{"formula": "AlIr₂Rh₅", "sg": "I4/mmm, #139", "xc": "ML-r2SCAN meta-GGA", "ωp [eV]": 4.93}
{"formula": "Rh₄Bi₁₂CrNbMn₂", "sg": "Immm, #71", "xc": "ML-r2SCAN meta-GGA", "ωp [eV]": 2.21}
{"formula": "CuPdRu", "sg": "P4₂/nmc, #137", "xc": "ML-r2SCAN, from the Fermi surface", "average unscreened plasma frequency [eV]": 5.78}
{"formula": "Ti₃CrTe₈", "sg": "C2/m, #12", "xc": "ML-r2SCAN meta-GGA", "ωp [eV]": 2.61}
{"formula": "Pt₃Ge₂Si₂", "sg": "C2/m, #12", "xc": "ML-r2SCAN meta-GGA", "ωp [eV]": 4.94}
{"formula": "Pt₆As", "sg": "P4/mmm, #123", "xc": "ML-r2SCAN meta-GGA", "ωp [eV]": 4.73}
{"formula": "RuZn₂Rh₄Zr", "sg": "P2₁/c, #14", "xc": "ML-r2SCAN meta-GGA", "ωp [eV]": 3.16}
{"formula": "ScPd5Ge2", "sg": "Immm", "xc": "ML-r2SCAN meta-GGA", "ωp [eV]": 3.75}